Estimates, from a fitted model

Columns: ML-estimated resistivity [μΩ cm]; ML-estimated formation enthalpy [eV/atom]; ML-estimated total thermal conductivity [W m⁻¹ K⁻¹]
Ir2In8S = 230 -0.31 2.39
BiAs = 110 -0.04 6.3
POs3 = 90 -0.09 13.3
Hf4Ca2Se [Fd-3m, #227] = 80 -0.50 4.22
PrAl1.19Ge0.81 = 65 -0.75 3.48
DyOs3Ge2 = 200 -0.35 7.3
V3.43Ge0.57 = 110 -0.23 12.6
Yb4CdRh = 63 -0.45 1.09
TiFeGe = 200 -0.55 5.5
Pd1.27Au2.73 = 3.6 -0.09 205
Ru0.99Co0.01O2 = 41 -1.07 30.3
GdPd2Ru10 [I4/mmm, #139] = 31 -0.05 27.1
CeMn2 = 150 -0.13 5.5
Ga4Mn3 [C2/m, #12] = 150 -0.20 7.7
Er4NiP = 160 -0.77 1.35
VC2 = 80 -0.15 38.4
LuPd2In = 25 -0.86 31.7
Y2Mn4O = 190 -0.88 2.69
Zr0.98Ti0.02B2 = 9 -1.07 116
Ir0.95Rh0.05 = 6.0 0.02 131
Ti2BSe = 54 -1.10 24.5
RuPtO2 = 12 -0.73 85
Li4CaZn3Sn3 = 68 -0.39 4.23
Ta3Pb7 [Im-3m, #229] = 150 0.12 6.0
EuSi3 = 100 -0.44 9.6
Sr2Mn3P2O2 = 290 -1.68 2.89
SmCo9Ge4 = 150 -0.31 5.2
Zn2AlCo3 = 18 -0.25 45.7
GeMo2Ir [P63/mmc] = 90 -0.21 13.4
Mn2ZnN = 100 -0.34 13.2
NbNi4 = 39 -0.24 23.0
CeCuAl1.5V1.5 = 100 -0.27 4.24